# Properties predicted by machine learning for real and hypothetical materials

With ML-r²SCAN, we obtain for RhNbO4 (P21/c, No. 14) a distance to the next valence band of 0.252 eV.
Calculations on CsGa(HVO4)2 (P-1) with ML-r²SCAN yield a distance to the next valence band of 0.012 eV.
With ML-r²SCAN, we obtain for Na6Y4Fe8O21 (P21/m, No. 11) a distance to the next valence band of 0.038 eV.
Calculations on Zn2Si3O8 (C2/m, No. 12) with ML-r²SCAN yield a distance to the next valence band of 0.162 eV.
With ML-r2SCAN+rVV10, we obtain for Tl2ThBr6 (Fm-3m, No. 225) a distance to the next valence band of 0.006 eV.
Calculations on Na3PuV2S6 (C2/m, No. 12) with ML-r²SCAN yield a distance to the next valence band of 0.137 eV.
With ML-r²SCAN, we obtain for AgBiOSe (P4/nmm) a distance to the next valence band of 0.052 eV.
Calculations on PtSnTe (P213, No. 198) with ML-r²SCAN yield a distance to the next valence band of 0.509 eV.
With ML-r2SCAN+rVV10, we obtain for Rb2Ba3AlCl3O4 (P212121, No. 19) a distance to the next valence band of 0.000 eV.
With ML-r2SCAN+rVV10, we obtain for Hg3PuTe2F6 (C2/m, No. 12) a distance to the next valence band of 0.120 eV.
With ML-r2SCAN+rVV10, we obtain for Fr5CuO2Te (P4/mmm, No. 123) a distance to the next valence band of 0.007 eV.
Calculations on S15H14FNO4 (Pc) with ML-r2SCAN+rVV10 yield a distance to the next valence band of 0.002 eV.
With ML-r2SCAN+rVV10, we obtain for ZnInBiTeSe3 (Pna21) a distance to the next valence band of 0.006 eV.
With ML-r2SCAN+rVV10, we obtain for C15H12N6OZnS2 (P-1, No. 2) a distance to the next valence band of 0.056 eV.
Calculations on SnAg2Se2 (Cmce, No. 64) with ML-r²SCAN yield a distance to the next valence band of 0.138 eV.
Calculations on potassium diiodoaurate (R-3m, No. 166) with ML-r2SCAN+rVV10 yield a distance to the next valence band of 0.000 eV.